According to ML-r²SCAN, LiCa$_{2}$Ga$_{2}$N$_{2}$F (I4/mmm, No. 139) has a Drude plasma energy ħΩ_p of 3.61 eV.
According to ML-r²SCAN, InSc$_{2}$Se$_{4}$ (I4mm, No. 107) has a Drude plasma energy ħΩ_p of 2.44 eV.
According to ML-r²SCAN, La$_{2}$Au$_{4}$InSn$_{3}$ (P-4m2, No. 115) has a Drude plasma energy ħΩ_p of 4.38 eV.
At the ML-r²SCAN level, Ti$_{4}$AsN$_{3}$ (P6$_{3}$/mmc, No. 194) shows a Drude plasma energy ħΩ_p of 2.90 eV.
At the ML-r²SCAN level, Ag$_{2}$Au$_{5}$Zn$_{4}$ (P-1, No. 2) shows a Drude plasma energy ħΩ_p of 6.69 eV.
At the ML-r²SCAN level, YbSc4Ge8Ru7Pt (Cm) shows a Drude plasma energy ħΩ_p of 2.13 eV.
According to ML-r²SCAN, AuRu$_{4}$Ag (F-43m, No. 216) has a Drude plasma energy ħΩ_p of 5.64 eV.
At the ML-r²SCAN level, AgAu$_{4}$ (Immm, No. 71) shows a Drude plasma energy ħΩ_p of 8.28 eV.